Estimates from a network trained on simulations for materials that may not exist (not simulated directly)

| crystal | symmetry | functional | remark | result |
|---|---|---|---|---|
| 2L-SiSb2Te4 | - | ML-r²SCAN+rVV10 | this method failed a lab check | separation work 0.329 J/m2 |
| V44Pt3Au | I41/amd | ML-r²SCAN | - | plasma frequency 3.00 eV |
| SmBO3 | R-3c | ML-r²SCANh | without LO-TO splitting | ω_max(Γ) 1298 cm⁻¹ |
| stack with a mixed oxide of barium (50%) and thallium (50%) between amorphous SiO2 and amorphous HfO2 | - | ML-r²SCAN | a learned potential made the glass; this method failed a lab check; the HfO2 is largely crystalline | V_th shift -1.284 V |